Estimates for ideal, clean interfaces

At the ML-predicted r²SCAN+rVV10 level, P4/mbm Ta3B2(100) on Immm Na2PtO2(010) (remark: this method failed a lab check: work of separation) shows an ideal work of separation (W$_{sep}$) of 2 J/m².

At the ML-predicted r²SCAN+rVV10 level, P63/mmc Hf(0001) on P-3m1 SrMg2Sb2(10-11) (remark: this method failed a lab check: work of separation) shows an ideal work of separation (W$_{sep}$) of 1.5 J/m².

According to ML-predicted r²SCAN+rVV10, Pm-3m YbIn(110) on Pm-3m LuMg(110) has an ideal work of separation (W$_{sep}$) of 2.35 J/m².

According to ML-predicted r²SCAN+rVV10, fcc Au (110) on top of cubic KMgF$_{3}$ (110) (remark: this method failed a lab check: work of separation) has an ideal work of separation (W$_{sep}$) of 0.48 J/m².